Estimates, from a fitted model

For each compound: ML-estimated fundamental band gap [eV]; ML-estimated total thermal conductivity [W m⁻¹ K⁻¹]; ML-estimated polycrystalline shear modulus [GPa]; ML-estimated highest phonon frequency [cm-1]; ML-estimated Young's modulus [GPa]
Cs0.5Ag0.5SbO3 2.5, 2.1, 47.0, 780, 123
Pb0.95Sn0.05Mg8N6 2.4, 4.6, 77, 630, 188
AlSb2Si5 0.9, 13, 41.2, 480, 100
Br6DyNbS 2.1, 0.9, 9.1, 360, 23.6
Dy6Rh2Se9 1.2, 1.3, 31.5, 210, 81
KNaPrTaO5 4.5, 1.5, 40.8, 800, 102
Na0.08FeBi0.92O3 2.2, 3.2, 43.5, 660, 115
K2La1.5Er0.5Sb2S9 2.0, 0.77, 15.3, 380, 38.0
I23 Bi12TiS8O12 2.1, 0.8, 24.6, 610, 62
Tm3SnP3Pt2Se18 1.3, 1.1, 15.6, 420, 39.9
K1.9In0.1Te 2.3, 1.2, 7.3, 140, 18.9
PtO0.6S0.4 1.0, 13, 39.7, 640, 101
LiInSTe 2.4, 2.8, 13.9, 380, 35.9
Cs2Rb2Te4Zr 2.4, 0.49, 5.4, 210, 13.9
CsSn0.2Ge0.8Br3 2.3, 0.40, 7.9, 210, 20.3
Cu2.03Zn1.04Ge0.66Si0.248Sn0.062Se4 1.4, 2.2, 28.2, 370, 74
CsCd4Al5S11.96O0.04 3.4, 1.2, 18.2, 520, 47.4
Cs2Sn0.84In0.16I5.91 1.2, 0.37, 5.1, 170, 13.1
EuMg3GeN4 2.0, 5.3, 71, 750, 174
Ni0.9Cu0.1MoO4 2.0, 3.4, 44.4, 930, 120
Na2As4Se4O19 4.4, 2.1, 25.4, 940, 63
NaSrIO3F 4.2, 1.0, 22.1, 750, 56
Br17CuP3 2.1, 0.8, 4.57, 440, 11.9
GaAs0.98N0.02 1.3, 19, 46.8, 340, 112
NdAs3O9 4.7, 3.4, 40.1, 980, 105
KSr7Ga9O21 4.5, 2.8, 38.1, 790, 99
CsGdGeSe4 2.4, 0.79, 11.9, 290, 29.6
Cd2La2P8SrZn6 0.76, 1.8, 39.0, 330, 97
LaLiS4Sn (No. 40) 2.6, 1.2, 21.4, 410, 54
B4O9Rb2Si 6.9, 2.2, 34.9, 1500, 84
I-42m EuIn2Si4Ir4 0.31, 3.9, 76, 460, 192
Mg2S8Se3 2.2, 2.0, 12.5, 460, 31.9